Predictions of a model fitted to DFT for materials that may not exist.

With ML-r2SCAN, we obtain for the interface between Zr3Cu and SiO2 (remark: a learned potential made the glass) a unrelaxed work of separation of 2.7 J/m².
Calculations on K4Zr33Pt4N30 (space group P4mm) with ML-r2SCAN yield an energy of formation of -1.7 eV per atom.
With ML-r2SCAN+rVV10 with HSE06 band edges, we obtain for the cubic PbSe(100)/cubic BAs(110) heterojunction a valence offset (film less substrate) of 0.1 eV.
With ML-r2SCAN, we obtain for Ba6GaSi2 (space group Immm) a resistivity at 300 K of 220 μΩ cm.
Calculations on LiCu(SeO4)F (space group C2/c) with ML-r2SCAN and HSE06 yield an electronic permittivity of 2.9.
With ML-r2SCAN, we obtain for perovskite HoO3Sc (remark: without LO-TO splitting) a top optical phonon of 672 cm⁻¹.
With ML-r2SCAN, we obtain for Hf2Pt9Rh (space group P4/mmm) an estimated band gap of 0.0 eV.
With ML-r2SCAN with HSE06 band edges, we obtain for a TiPt3 contact to Si(111), with In segregated at the interface (remark: this method failed a lab check) an electron barrier of 0.7 eV.
Calculations on Ba4Hf2Nb4O13 (space group C2/m) (at 300 K) with ML-r2SCAN+U yield an isotopically pure lattice thermal conductivity of 8 W/(m K).
Calculations on Co4IrLaSi2 (space group P-3m1) with ML-r2SCAN yield a plasma frequency of 3.8 eV.
With ML-HSE06, we obtain for K4BeAs2 (space group R-3m) an electronic permittivity of 4.2.
Calculations on the Tl(0001)–1L-BiOCl interface with ML-r2SCAN+rVV10 yield a unrelaxed work of separation of 0.3 J/m².
With ML-r2SCAN, we obtain for the (11-20) surface of Pt9Ag17Cu (space group R3m) a work function of 4.6 eV.
Calculations on Sr3MgN2 (space group P21) with ML-r2SCAN+rVV10 yield an estimated band gap of 0.0 eV.
With ML-r2SCAN+rVV10, we obtain for C2H5S2N (space group P31) a hole mass of 5 m_e.
With ML-r2SCAN, we obtain for Ag5Fe2Pd6Te (space group I-4) a plasma frequency of 3.4 eV.
Calculations on a neutral Ra vacancy in BaRa7Nb4In4O24 (space group P21) (Ra-rich) with ML-r2SCAN yield a defect formation energy of 8.7 eV.
With ML-r2SCAN, we obtain for Ni2PtY6 (space group P-62m) a plasma frequency of 2.3 eV.
With ML-r2SCANh, we obtain for CuLi5S3 (space group P-4n2) (remark: without LO-TO splitting) a top optical phonon of 483 cm⁻¹.
With ML-r2SCAN with HSE06 band edges, we obtain for ScPt3 on CdS(10-10) (remark: this method failed a lab check) an electron barrier of 0.1 eV.
With ML-r2SCAN with HSE06 band edges, we obtain for barium substituting for strontium (Ba_Sr) in O6Sr3W (space group P21/c) (in the growth that favours it most) (remark: further charges may be stable) a formation energy with Fermi level in mid gap of 0.3 eV.
With ML-r2SCAN+U+rVV10, we obtain for Tl2Cr2AgMoCl10 (space group P21) a hole mass of 5 m_e.
Calculations on a Pd3B contact to GaP(100) with ML-r2SCAN yield an interface energy of 0.5 J/m².
With ML-r2SCAN+U, we obtain for AgMnVF6 (space group P321) (remark: without LO-TO splitting) a top optical phonon of 539 cm⁻¹.